Q: What does ML-r2SCAN on a learned potential's paths give for B migration by the vacancy mechanism in MnB4 (Pnnm) (path: the easiest)?
A: The migration energy is 1.1 eV.

Q: What does ML-r2SCAN on a learned potential's paths give for Sr migration by the vacancy mechanism in Sr2Ge7O16 (P-4b2) (charge: 2, path: the easiest)?
A: The migration energy is 1.5 eV.

Task: estimate the ML-r2SCAN+U on a learned potential's paths result for Ba migration by the vacancy mechanism in BaNi2Fe(PO4)3 (Imma) (charge: 2, path: the easiest).
Answer: migration energy 1.8 eV

Task: estimate the ML-r2SCAN on a learned potential's paths result for oxygen vacancy migration in GeO₂ (P4₂/mnm) (path: the easiest).
Answer: migration energy 1.8 eV

Q: What does ML-r2SCAN on a learned potential's paths give for As migration by the vacancy mechanism in Ca2As (Cmcm) (path: the easiest)?
A: The migration energy is 1.6 eV.

Task: estimate the ML-r2SCAN on a learned potential's paths result for calcium vacancy migration in Ba₂Ca₃Al₅Ag₅ (P6₃/mmc) (path: the easiest).
Answer: migration energy 1.0 eV

Task: estimate the ML-r2SCAN on a learned potential's paths result for diffusion of interstitial bismuth in Li₂BiInS₄ (P2/c) (ion charge: 1, path: the easiest).
Answer: migration energy 0.7 eV

Task: estimate the ML-r2SCAN on a learned potential's paths result for diffusion of interstitial scandium in Sc (Im3̄m) (path: the easiest).
Answer: migration energy 0.2 eV

Q: What does ML-HSE06 on a learned potential's paths give for carbon vacancy migration in C₈H₁₀N₄O₄ (P1̄) (ion charge: 2, path: the easiest)?
A: The migration energy is 1.0 eV.

Task: estimate the ML-r2SCAN on a learned potential's paths result for Cu migration by the vacancy mechanism in Ti3Cu3O (Fd-3m) (path: the easiest).
Answer: migration energy 0.6 eV

Task: estimate the ML-r2SCAN on a learned potential's paths result for mercury vacancy migration in Ti₃Hg (Pm3̄m) (path: the easiest).
Answer: migration energy 1.9 eV

Q: What does ML-r2SCAN on a learned potential's paths give for Cl migration by the vacancy mechanism in Tb5O4(SO3)2Cl3 (C2/m) (charge: -1, path: the easiest)?
A: The migration energy is 0.8 eV.

Task: estimate the ML-r2SCAN on a learned potential's paths result for diffusion of interstitial silver in Sc₄Ni₂PdAg (R3̄m) (path: the easiest).
Answer: migration energy 0.2 eV

Q: What does ML-HSE06 on a learned potential's paths give for diffusion of interstitial magnesium in SrMg₅Te₃O₃ (C2/m) (ion charge: 2, path: the easiest)?
A: The migration energy is 0.7 eV.

Task: estimate the ML-r2SCAN on a learned potential's paths result for V migration by the vacancy mechanism in CaBiVO5 (P21/c) (charge: 2, path: the easiest).
Answer: migration energy 2.0 eV

Task: estimate the ML-r2SCAN on a learned potential's paths result for fluorine vacancy migration in CeCdF₆ (R3̄) (ion charge: -1, path: the easiest).
Answer: migration energy 0.3 eV

Q: What does ML-r2SCAN+rVV10 on a learned potential's paths give for Ba migration by the vacancy mechanism in BaBiBS4 (C2/m) (charge: 2, path: the easiest)?
A: The migration energy is 1.0 eV.

Task: estimate the ML-r2SCAN on a learned potential's paths result for platinum vacancy migration in Pt₁₁Os₄ (Fm3̄m) (path: the easiest).
Answer: migration energy 1.5 eV

Q: What does ML-HSE06 on a learned potential's paths give for Ba migration by the vacancy mechanism in Ba6Sc4SeSO10 (P1) (charge: 2, path: the easiest)?
A: The migration energy is 1.4 eV.

Q: What does ML-HSE06 on a learned potential's paths give for diffusion of interstitial magnesium in MgGa₂SnP₄ (I4̄2m) (ion charge: 2, path: the easiest)?
A: The migration energy is 0.9 eV.

Task: estimate the ML-HSE06 on a learned potential's paths result for tin vacancy migration in Sn(OH)Br (R3̄) (ion charge: 2, path: the easiest).
Answer: migration energy 0.9 eV

Task: estimate the ML-r2SCAN on a learned potential's paths result for diffusion of interstitial ruthenium in ZrCoRu₂B (P4/mmm) (path: the easiest).
Answer: migration energy 1.1 eV

Q: What does ML-r2SCAN+rVV10 on a learned potential's paths give for yttrium vacancy migration in Y₂Te₃ (Fddd) (ion charge: 3, path: the easiest)?
A: The migration energy is 1.3 eV.

Task: estimate the ML-r2SCAN on a learned potential's paths result for titanium vacancy migration in Hf₇TiO₁₆ (C2/c) (ion charge: 2, path: the easiest).
Answer: migration energy 2.5 eV